To the reader: each result here is what a machine-learned model estimates the named functional would give, not a calculation or measurement. Some random noise has been added.

Estimated r2SCAN+rVV10 relaxed work of separation for RuAl(110) on MoB2(10-14) (rhombohedral MoB2 structure) with Al at a coverage of 0.56 ML trapped beneath the film (remark: this method has passed no lab check, and failed one on pairs that react): about 2.7 J/m2.
For the relaxed separation work of Ru(0001) deposited over 12.2 atoms of S per square nanometre on molybdite-type MoO3(100) (remark: not checked against measurements), estimated r2SCAN yields 0.2 J/m2.
System: the Au(111)/tungsten carbide-type MoC(10-10) interface with N impurities at 8.9e14 cm⁻² (remark: not checked against measurements); functional: estimated r2SCAN; relaxed separation energy per unit area: 0.33 J/m².
We report the estimated r2SCAN+rVV10 separation energy per unit area (after relaxation, impurity kept on the side that minimizes the energy) for a layer of Cr(110) on a substrate of orthorhombic perovskite-type YAlO3(001) with 1/2 ML of F sandwiched between them (remark: this method failed a lab check: a work of adhesion's change between two substrates) as 1.6 J/m2.
